Surrogate-model predictions for real and hypothetical materials (not first-principles results):

Calculations on LaCo2AlO5 (#9) with ML-r2SCAN+U yield a magnetic energy difference ΔE = E_other − E_FM (lowest-energy other order) of -39 meV per magnetic atom.
Calculations on NbFe2V3 (#123) with ML-DFT-r2SCAN yield a magnetic energy difference ΔE = E_other − E_FM (lowest-energy other order) of -158 meV per magnetic atom.
Calculations on MnCu7Mo3O15 (#5) with ML-r2SCAN+U yield a magnetic energy difference ΔE = E_other − E_FM (lowest-energy other order) of -3 meV per magnetic atom.
Calculations on CuFeSb2O5 (#187) with ML-r2SCAN+U yield a magnetic energy difference ΔE = E_other − E_FM (lowest-energy other order) of -156 meV per magnetic atom.
With ML-DFT-r2SCAN, we obtain for NbPdFe2 (P4/mmm) a magnetic energy difference ΔE = E_other − E_FM (lowest-energy other order) of 30 meV per magnetic atom.
With ML-DFT-r2SCAN, we obtain for Sr2HfReO6 (I4/m) a magnetic energy difference ΔE = E_other − E_FM (lowest-energy other order) of -151 meV per magnetic atom.
Calculations on CoGaCrBSe6 (#5) with ML-r2SCAN+rVV10 yield a magnetic energy difference ΔE = E_other − E_FM (lowest-energy other order) of -5 meV per magnetic atom.
Calculations on Cr3Si4Ge8Te6 (#139) with ML-r2SCAN+rVV10 yield a magnetic energy difference ΔE = E_other − E_FM (lowest-energy other order) of -39 meV per magnetic atom.
Calculations on Fe3PtO (#221) with ML-DFT-r2SCAN yield a magnetic energy difference ΔE = E_other − E_FM (lowest-energy other order) of 70 meV per magnetic atom.
Calculations on V4GaTe5Se6 (#1) with ML-DFT-r2SCAN yield a magnetic energy difference ΔE = E_other − E_FM (lowest-energy other order) of -1 meV per magnetic atom.
With ML-DFT-r2SCAN, we obtain for Au24CrAl7O48 (#2) a magnetic energy difference ΔE = E_other − E_FM (lowest-energy other order) of -1 meV per magnetic atom.
Calculations on Nb2BiSbRu2 (#164) with ML-DFT-r2SCAN yield a magnetic energy difference ΔE = E_other − E_FM (lowest-energy other order) of 1 meV per magnetic atom.
Calculations on Ni9O14 (R3) with ML-r2SCAN+rVV10 yield a magnetic energy difference ΔE = E_other − E_FM (lowest-energy other order) of -39 meV per magnetic atom.
With ML-DFT-r2SCAN, we obtain for Ca2Ir2Os2O9 (#69) a magnetic energy difference ΔE = E_other − E_FM (lowest-energy other order) of -28 meV per magnetic atom.
Calculations on MnNb6FeCu4 (#6) with ML-DFT-r2SCAN yield a magnetic energy difference ΔE = E_other − E_FM (lowest-energy other order) of -28 meV per magnetic atom.
With ML-r2SCAN+U, we obtain for CoIn11Mo12O48 (#8) a magnetic energy difference ΔE = E_other − E_FM (lowest-energy other order) of -1 meV per magnetic atom.
With ML-r2SCAN+U, we obtain for NaLaCu2O4 (#139) a magnetic energy difference ΔE = E_other − E_FM (lowest-energy other order) of -116 meV per magnetic atom.
With ML-DFT-HSE06, we obtain for SbFe2O6 (P-31m) a magnetic energy difference ΔE = E_other − E_FM (lowest-energy other order) of -17 meV per magnetic atom.
Calculations on ScV6Zr (#123) with ML-DFT-r2SCAN yield a magnetic energy difference ΔE = E_other − E_FM (lowest-energy other order) of -136 meV per magnetic atom.
Calculations on Th3CrN5 (I4/mcm) with ML-DFT-r2SCAN yield a magnetic energy difference ΔE = E_other − E_FM (lowest-energy other order) of -13 meV per magnetic atom.
With ML-DFT-r2SCAN, we obtain for LaNiTi2 (Cmmm) a magnetic energy difference ΔE = E_other − E_FM (lowest-energy other order) of -4 meV per magnetic atom.
With ML-DFT-r2SCAN, we obtain for SiIrO4 (#10) a magnetic energy difference ΔE = E_other − E_FM (lowest-energy other order) of -7 meV per magnetic atom.
Calculations on IrCaF6 (#225) with ML-r2SCAN+U yield a magnetic energy difference ΔE = E_other − E_FM (lowest-energy other order) of 0 meV per magnetic atom.
Calculations on Lu2NiO5 (#14) with ML-r2SCAN+U yield a magnetic energy difference ΔE = E_other − E_FM (lowest-energy other order) of -1 meV per magnetic atom.